Compound	Symmetry	Case	Method	Remark	Result
glassy Ge20Sb10Se54S16 (at.%)	-	-	an ML model of a learned potential	-	density 4.0 g/cm^3
Sc (scandium)	Pm-3n, cubic	(111) surface plane	ML-r2SCAN+rVV10	-	surface energy per unit area 1.4 J/m^2
Sc3SnTe2	P-3m1	-	ML-r2SCAN+rVV10	-	formation enthalpy -1.1 eV per atom
BaSnO3/LaInO3 heterostructure on PrScO3(001)	-	-	an ML model of a dielectric-dependent hybrid + spin-orbit coupling	this method failed a lab check	conduction band offset ΔE_c (positive if lower in BaSnO3) 2.2 eV
BaP6N12H4	Fmm2, orthorhombic	-	ML-DFT-r2SCAN	without LO-TO splitting	highest Γ-point phonon frequency 3269 cm-1
ML GaSe supported on As (0001)	-	-	ML-r2SCAN+rVV10	-	unrelaxed W_sep 0.2 J/m^2
TiLa/a-ZrO2	-	-	ML-DFT-r2SCAN	a learned potential made the glass; this method failed a lab check	EWF 3.6 eV
Hf2SnC (hafnium tin carbide)	P6_3/mmc, hexagonal	-	ML-PBEsol + spin-orbit coupling	-	room-temperature resistivity 15 micro-ohm cm
AgScGeSeO2	P4_1, tetragonal	-	ML-DFT-r2SCAN	-	bulk modulus B_0 63 GPa
PdSeS	P2_12_12_1, orthorhombic	V_Pd (q = 0), μ_Pd at the Pd-rich limit	ML-r2SCAN+rVV10	-	formation enthalpy 1.5 eV
Ge3As2O9	Cmcm	Cl on O's site	ML-r2SCAN with HSE06 band edges	further charges may be stable	(1+/0) defect level above the top of the valence band 2.9 eV
glassy (TiO2)0.482(TeO2)0.349(GeO2)0.144(Al2O3)0.026	-	-	ML-r2SCAN with HSE06's shift	a learned potential made the glass; this method failed a lab check	predicted optical band gap (Tauc) 3.8 eV
α-Ga (100) deposited on tetragonal Cu2ZnGeSe4 (103)	-	-	ML-r2SCAN+rVV10 with HSE06 band edges	this method failed a lab check	n-SBH 0.2 eV
hexagonal InGaO3 (0001)/hexagonal AlN (0001)B interface, coincidence cell 3	-	-	ML-r2SCAN+rVV10	this method failed a lab check	work of separation per unit area 3.3 J/m^2
Y4Sc3S8	I4/mmm, tetragonal	Sc_Y–Y_Sc double antisite, charge: 0	ML-DFT-r2SCAN	-	formation energy of a close antisite pair -0.1 eV
NbNi4	I4/m, tetragonal	V_Nb (q = 0), μ_Nb at the Nb-rich limit	ML-DFT-r2SCAN	-	formation enthalpy 3.5 eV